Formula	Theory	Unrelaxed W_sep [J m-2]
single-layer tungsten disulfide/scandium(10-10)	ML-r2SCAN+rVV10	2.1
single-layer α-In2Se3 (octahedral indium down)/indium(101)	ML-r2SCAN+rVV10	0.5